Estimates for ideal, clean interfaces

compound & functional & separation work [J m⁻²] \\
\hline
V(100)/Li(110) junction & ML-r²SCAN+rVV10 & 1.87 \\